Learned estimates of DFT results for materials that may not exist.

We ran ML-evGW0 on Y2O2S (P-3m1) and found that its predicted VBM–CBM gap is 5.08 eV. When EuZrSiSbO8 (P2) is calculated with ML-HSE06, the predicted VBM–CBM gap is 3.15 eV. We ran ML-HSEsol on Ag32Zr8OS31 (Cm) and found that its predicted VBM–CBM gap is 1.90 eV. We ran ML-HSE06 on Pt2CoGe (Fmmm) and found that its predicted VBM–CBM gap is 0.00 eV. We ran ML-HSE06 on AsNO4F2 (I4/m) and found that its predicted VBM–CBM gap is 5.26 eV. When K2La3ThRe2O13 (P-1) is calculated with ML-HSE06, the predicted VBM–CBM gap is 1.47 eV. When Y3ZnInTe3Se4 (C2/m) is calculated with ML-G0W0 with spin-orbit coupling, the predicted VBM–CBM gap is 1.77 eV. When SrAlGeO3(InO3) (P-1) is calculated with ML-PBE0, the predicted VBM–CBM gap is 5.31 eV. When Sb2O3 (antimony trioxide) (Ama2) is calculated with ML-G0W0 with spin-orbit coupling, the predicted VBM–CBM gap is 4.09 eV. We ran ML-HSE06 on C16H22OV (P-1) and found that its predicted VBM–CBM gap is 3.45 eV. When KInMoS4 (P21/m) is calculated with ML-HSE06, the predicted VBM–CBM gap is 1.48 eV. We ran ML-HSE06 on LiAsSeS (Pm) and found that its predicted VBM–CBM gap is 0.63 eV. When C11H8N4 (P21/m) is calculated with ML-HSE06, the predicted VBM–CBM gap is 3.44 eV. When TiAlVO6 (P-6c2) is calculated with ML-HSE06, the predicted VBM–CBM gap is 2.64 eV. We ran ML-DD-r²SCANH with spin-orbit coupling on NaLi4AuO4 (C2/m) and found that its predicted VBM–CBM gap is 4.95 eV. We ran ML-HSE06 on RbTlGe2Te2S3 (P-3) and found that its predicted VBM–CBM gap is 1.69 eV. We ran ML-HSE06 on Mn2ZnGa2 (C2/m) and found that its predicted VBM–CBM gap is 0.00 eV. We ran ML-HSE06 on AgBeS2 (Pmmn) and found that its predicted VBM–CBM gap is 0.00 eV. We ran ML-HSE06 on Cu3HgZn2GaSiTe8 (P222) and found that its predicted VBM–CBM gap is 1.05 eV. When Eu2VO4(AlO3) (P-1) is calculated with ML-HSE06, the predicted VBM–CBM gap is 2.87 eV. We ran ML-HSE06 on LaPt4Mo3O12 (Im-3) and found that its predicted VBM–CBM gap is 0.00 eV. When Sr2GeTe4 (P21/m) is calculated with ML-DD-r²SCANH with spin-orbit coupling, the predicted VBM–CBM gap is 1.07 eV. We ran ML-GW (G0W0 from HSE06) on Cu2MgSnSe2Te2 (C2) and found that its predicted VBM–CBM gap is 0.87 eV. When CdZn3Si4As8 (P-4) is calculated with ML-HSE06, the predicted VBM–CBM gap is 1.76 eV.